Neural-network predictions for possibly hypothetical materials (not simulated directly).

Task: estimate the ML-r2SCAN+rVV10 result for Nb2WTe4Se2 in C2/m, No. 12 (remark: without LO-TO splitting).
Answer: highest phonon wavenumber at q = 0 (without LO–TO splitting) 284 1/cm

Q: What does ML-r2SCAN+U give for lithium chromium oxide in P63/m, No. 176 (remark: without LO-TO splitting)?
A: The highest phonon wavenumber at q = 0 (without LO–TO splitting) is 672 1/cm.

Q: What does ML-r2SCAN meta-GGA give for PdMnTeO6 in P-31c, No. 163 (remark: without LO-TO splitting)?
A: The highest phonon wavenumber at q = 0 (without LO–TO splitting) is 664 1/cm.

Q: What does ML-r2SCAN meta-GGA give for Hf3Al3C in Fd-3m, No. 227 (remark: without LO-TO splitting)?
A: The highest phonon wavenumber at q = 0 (without LO–TO splitting) is 608 1/cm.

Q: What does ML-r2SCAN0 give for C9H19BN4O5 in Cc, No. 9 (remark: without LO-TO splitting)?
A: The highest phonon wavenumber at q = 0 (without LO–TO splitting) is 3397 1/cm.

Task: estimate the ML-r2SCAN meta-GGA result for Mn3Ge in P63/mmc, No. 194 (remark: without LO-TO splitting).
Answer: highest phonon wavenumber at q = 0 (without LO–TO splitting) 265 1/cm

Q: What does ML-r2SCAN meta-GGA give for CaHf2Mn2CuS8 in R-3m (remark: without LO-TO splitting)?
A: The highest phonon wavenumber at q = 0 (without LO–TO splitting) is 359 1/cm.

Task: estimate the ML-r2SCAN+U result for sodium chromite in R-3m, No. 166 (remark: without LO-TO splitting).
Answer: highest phonon wavenumber at q = 0 (without LO–TO splitting) 583 1/cm

Q: What does ML-r2SCAN meta-GGA give for mercury in P6/mmm, No. 191 (remark: without LO-TO splitting)?
A: The highest phonon wavenumber at q = 0 (without LO–TO splitting) is 112 1/cm.

Task: estimate the ML-r2SCAN meta-GGA result for Al8Ti3N12 in P31m (remark: without LO-TO splitting).
Answer: highest phonon wavenumber at q = 0 (without LO–TO splitting) 834 1/cm

Task: estimate the ML-HSE06 hybrid DFT result for Na2ZrTeO6 in R3, No. 146 (remark: without LO-TO splitting).
Answer: highest phonon wavenumber at q = 0 (without LO–TO splitting) 768 1/cm

Q: What does ML-r2SCAN meta-GGA give for lanthanum gallium garnet in Ia-3d, No. 230 (remark: without LO-TO splitting)?
A: The highest phonon wavenumber at q = 0 (without LO–TO splitting) is 706 1/cm.

Q: What does ML-r2SCAN+U give for BaSr2Sn2O7 in F-43m, No. 216 (remark: without LO-TO splitting)?
A: The highest phonon wavenumber at q = 0 (without LO–TO splitting) is 751 1/cm.

Task: estimate the ML-r2SCAN+rVV10 result for BiRuO4 in Pmm2, No. 25 (remark: without LO-TO splitting).
Answer: highest phonon wavenumber at q = 0 (without LO–TO splitting) 731 1/cm

Task: estimate the ML-r2SCAN+U result for CuMoO3 in R-3m (remark: without LO-TO splitting).
Answer: highest phonon wavenumber at q = 0 (without LO–TO splitting) 806 1/cm

Task: estimate the ML-HSE06 hybrid DFT result for La4Mg2Zn2Fe2O13 in P21/c, No. 14 (remark: without LO-TO splitting).
Answer: highest phonon wavenumber at q = 0 (without LO–TO splitting) 686 1/cm

Task: estimate the ML-r2SCAN meta-GGA result for Cr2Al21As6 in Fm-3m, No. 225 (remark: without LO-TO splitting).
Answer: highest phonon wavenumber at q = 0 (without LO–TO splitting) 396 1/cm

Q: What does ML-r2SCAN meta-GGA give for La2Mg2AsBrO10 in P-1, No. 2 (remark: without LO-TO splitting)?
A: The highest phonon wavenumber at q = 0 (without LO–TO splitting) is 845 1/cm.

Q: What does ML-PBE0 give for Na2ZnNi4Te3O16 in P-1, No. 2 (remark: without LO-TO splitting)?
A: The highest phonon wavenumber at q = 0 (without LO–TO splitting) is 761 1/cm.

Task: estimate the ML-r2SCAN+rVV10 result for ScBeAsS in P3m1, No. 156 (remark: without LO-TO splitting).
Answer: highest phonon wavenumber at q = 0 (without LO–TO splitting) 528 1/cm

Task: estimate the ML-r2SCAN+U+rVV10 result for Al2In3Br15 in R-3, No. 148 (remark: without LO-TO splitting).
Answer: highest phonon wavenumber at q = 0 (without LO–TO splitting) 386 1/cm

Task: estimate the ML-r2SCAN+rVV10 result for InGeSe in R-3m, No. 166 (remark: without LO-TO splitting).
Answer: highest phonon wavenumber at q = 0 (without LO–TO splitting) 263 1/cm

Q: What does ML-r2SCAN+U give for Hf2VMoO7 in Pnn2, No. 34 (remark: without LO-TO splitting)?
A: The highest phonon wavenumber at q = 0 (without LO–TO splitting) is 745 1/cm.

Task: estimate the ML-r2SCAN+U result for Mg12Ti4V4O23 in C2/m, No. 12 (remark: without LO-TO splitting).
Answer: highest phonon wavenumber at q = 0 (without LO–TO splitting) 668 1/cm

Q: What does ML-r2SCAN+rVV10 give for PbZn5S6 in C2/m, No. 12 (remark: without LO-TO splitting)?
A: The highest phonon wavenumber at q = 0 (without LO–TO splitting) is 346 1/cm.

Q: What does ML-r2SCAN meta-GGA give for ScZr2C2 in Immm (remark: without LO-TO splitting)?
A: The highest phonon wavenumber at q = 0 (without LO–TO splitting) is 555 1/cm.

Q: What does ML-r2SCAN+U give for Bi2PdRuO6 in P1, No. 1 (remark: without LO-TO splitting)?
A: The highest phonon wavenumber at q = 0 (without LO–TO splitting) is 655 1/cm.

Task: estimate the ML-r2SCAN meta-GGA result for Au2GeMoO6 in P4/nmm, No. 129 (remark: without LO-TO splitting).
Answer: highest phonon wavenumber at q = 0 (without LO–TO splitting) 868 1/cm

Q: What does ML-r2SCAN meta-GGA give for rubidium orthoborate in R-3c, No. 167 (remark: without LO-TO splitting)?
A: The highest phonon wavenumber at q = 0 (without LO–TO splitting) is 1224 1/cm.

Q: What does ML-r2SCAN meta-GGA give for Er(CO3)F in P21/c (remark: without LO-TO splitting)?
A: The highest phonon wavenumber at q = 0 (without LO–TO splitting) is 1619 1/cm.

Q: What does ML-r2SCANh give for CaMg7Be7ZnO16 in C2/c, No. 15 (remark: without LO-TO splitting)?
A: The highest phonon wavenumber at q = 0 (without LO–TO splitting) is 917 1/cm.

Q: What does ML-PBEsol+U give for Rb4Sr3SeO2F10 in P4/mmm, No. 123 (remark: without LO-TO splitting)?
A: The highest phonon wavenumber at q = 0 (without LO–TO splitting) is 746 1/cm.